Surrogate-model predictions for possibly hypothetical materials (not first-principles results)

Formula, Space group, Case, Theory, Ionization potential [eV]
Cs4PbO4, P21/c, (100) surface, ML-DFT-r2SCAN, 3.12
Bi2O2BrCl(001), "Pmma, #51", -, ML-r²SCAN+rVV10, 7.51
Ca3As2O8(20-1), "C2/m, #12", -, ML-r²SCAN+U, 5.95
H32C32NCl3O2, P4mm, (001) surface, ML-DFT-r2SCAN, 4.73
AlSiH6(100), "Cmc2_1, #36", -, ML-DFT-r2SCAN, 6.34
ZnIn2Se4, I-4, (100) surface, ML-DFT-r2SCAN, 6.04
SnGePb10S12, P21, (101) surface, ML-r²SCAN+rVV10, 4.70
germanium difluoride(111), "Fm-3m, #225", -, ML-r²SCAN+U, 6.92
Nb2LiNaBa6O12(10-17), "R-3c, #167", -, ML-DFT-r2SCAN, 3.49
Rb2GeCl4(110), "C2/m, #12", -, ML-r²SCAN+rVV10, 5.69
Al18In17VP36(10-1), "Pm, #6", -, ML-DFT-r2SCAN, 5.21
CdCaP2O7(0001), "R3m, #160", -, ML-DFT-PBEsol, 6.54
C4H7N3O4S(10-1), "P2_1/c, #14", -, ML-DFT-r2SCAN, 6.39
Zr2BeO5(110), "Cmcm, #63", -, ML-DFT-r2SCAN, 6.78
MgCaRaBaSb2Te7(10-1), "P-1, #2", -, ML-r²SCAN+rVV10, 4.56
molybdenum difluoride dioxide(001), "Cmcm, #63", -, ML-DFT-r2SCAN, 9.28